Estimated by a model fitted to DFT

titanium nitride (001)/BaO-terminated barium stannate (001) stack by ML-r²SCAN+rVV10 (remark: this method failed a lab check: a work of adhesion's change between two substrates) -> W_sep 0.9 J m-2